Surrogate-model predictions

[ML-r2SCAN+rVV10] La(001) bonded to Ti-terminated 211 MAX-type Ti2AlN(0001) (remark: this method has passed no lab check, and failed one on pairs that react): work of separation = 2.66 J m⁻²
[ML-r2SCAN+rVV10] K(110) [Im-3m]/GaSe(0001) [P63/mmc] interface (remark: this method failed a lab check: work of separation): work of separation = 0.51 J m⁻²
[ML-r2SCAN+rVV10] YPt3(100) [Pm-3m]/HfIr3(100) [Pm-3m] interface: work of separation = 6.47 J m⁻²
[ML-r2SCAN+rVV10] KPrO2(10-14) [R-3m]/MoO3(100) [Pnma] interface: work of separation = 1.05 J m⁻²